According to ML-HSE, Sr3Sn2O7 [Cmc21] has an electronic dielectric constant of 3.58. According to ML-r²SCAN, Y2PtZrO6 [C2/m] (remark: without LO-TO splitting) has a highest optical phonon frequency at Γ of 708 1/cm. At the ML-HSE level, CsYbBr3 [Pnma] shows an electronic dielectric constant of 3.01. According to ML-r2SCAN+rVV10, Rb2TlSb [P21/m] has a heat of formation of -0.46 eV/atom. According to an ML model of a dielectric-dependent hybrid+SOC, the interface of PbZrO3 with CaSnO3 on KTa0.25Sb0.75O3(001) (remark: this method failed a lab check) has a conduction band offset ΔEc (positive if lower in the first layer) of 0.15 eV. According to ML-r²SCAN, a neutral silver vacancy in Ag2HgGeSe2Te2 [C2] (Ag-rich conditions) has a defect formation enthalpy ΔHf of 0.32 eV. According to ML-r²SCAN, the (Pd_Fe + Fe_Pd) defect complex in PdFe3 [Pmmn] (charge: 0) has a total energy change on exchanging the positions of two nearby atoms of 0.06 eV. According to ML-r2SCAN+rVV10, the 1T-TaSe2/1L-PdSe2 contact has a work of separation without relaxation of 0.28 J m⁻².